README: all listed values are machine-learned estimates of what the stated method would give and should not be cited as calculations or measurements. Some random noise has been added.

The short answer is that the ML-estimated r2SCAN segregation energy (negative when the best interface site is more stable than a site inside the semiconductor) for one scandium atom in an interstitial position at the buried interface of ScGa2-covered SiGe(001) (remark: an idealized interface) is -2.0 eV.
Applied to substitutional tellurium at the CuSe2/Si(001) interface (remark: an idealized interface), ML-estimated r2SCAN gives the segregation energy (dopant energy at the best interface site minus that inside the semiconductor) as -0.57 eV.
For FeCo2Si (Heusler type) on Si(110) with a single carbon interstitial at the interface (remark: an idealized interface), the ML-estimated r2SCAN interfacial segregation energy (energy at the preferred interface site, taking the semiconductor interior as zero) is about -2.0 eV.
In the ML-estimated r2SCAN description of interstitial hydrogen at an interface site in the Er3Si5/Si(110) stack (remark: an idealized interface), the minimum segregation energy (interface minus semiconductor interior, at the most favourable site) is -1.6 eV.
The ML-estimated r2SCAN value of the solute segregation energy (energy with the dopant at its preferred interface site less that with it in the semiconductor) for nitrogen at a site normally held by Si where Pt2Sn3 meets Si(111) (remark: an idealized interface) is -2.1 eV.
As for an extra nickel atom between lattice sites in the interfacial region of YGe/SiGe(001) (remark: an idealized interface), the interface segregation energy (lowest-energy interface site minus semiconductor bulk site) with ML-estimated r2SCAN comes out at -2.2 eV.
Turning to a single zinc atom replacing Si at the boundary between Si(001) and a film of ZrNi2Si2 (remark: an idealized interface), the ML-estimated r2SCAN segregation energy per atom (most stable interface position minus a position inside the semiconductor) amounts to -1.5 eV.
For reference, the ML-estimated r2SCAN energy of segregation (dopant at the optimal interface site minus dopant in the semiconductor) for substitutional bismuth on the Si site at an interface site in the Ti3Cu4/Si(001) stack (remark: an idealized interface) is about -1.3 eV.
System: one zirconium atom in an interstitial position at the interface between IrGa and Si(110) (remark: an idealized interface); functional: ML-estimated r2SCAN; dopant segregation energy (best interface site relative to the semiconductor interior, negative if the interface is preferred): -2.54 eV.
The ML-estimated r2SCAN bulk-to-interface segregation energy for indium at a site normally held by Si placed at the Zr5Ge3-on-Si(001) interface (remark: an idealized interface) is -2.6 eV.
If ML-estimated r2SCAN is used for a single nickel interstitial in the interfacial region of amorphous Ga0.7La0.3O1.5/Si(001) (remark: an idealized interface; a learned potential made the glass), the resulting segregation energy per dopant atom is 0.11 eV.
When an extra chromium atom between lattice sites at the boundary between Si(001) and a film of Ti2Cu3 (remark: an idealized interface) is treated with ML-estimated r2SCAN, the dopant segregation energy (best interface site relative to the semiconductor interior, negative if the interface is preferred) is -3.49 eV.
Result for an interstitial nitrogen atom where Nb3Ga2 (relaxed from COD 1523839) meets SiGe(110) (remark: an idealized interface), ML-estimated r2SCAN level, best-site segregation energy: -1.96 eV.
Q: What is the ML-estimated r2SCAN bulk-to-interface transfer energy (dopant energy at the best interface site minus that in the semiconductor) for zinc occupying one Si site at the Ni3Ge (Cu3Au type)/Si(111) interface (remark: an idealized interface)? A: about -1.9 eV.
The interfacial segregation energy that ML-estimated r2SCAN assigns to the Mn_i defect at the buried interface of YGe (CrB type)-covered Si(111) (remark: an idealized interface) is -1.7 eV.
